{"formula": "poitevinite (CuSO4·H2O)", "xc": "ML-r2SCAN and HSE06", "high-frequency dielectric constant ε∞": 2.74}
{"formula": "CaB2N2H10", "sg": "C2", "xc": "ML-HSE06 hybrid DFT", "high-frequency dielectric constant ε∞": 2.61}
{"formula": "Mg2Zn2TeSe3", "sg": "C2", "xc": "ML-r2SCAN meta-GGA", "electronic dielectric permittivity εel (r2SCAN meta-GGA)": 5.46}
{"formula": "BaCa6O(AsO4)4", "sg": "R-3m", "xc": "ML-HSE06 hybrid DFT", "high-frequency dielectric constant ε∞": 2.96}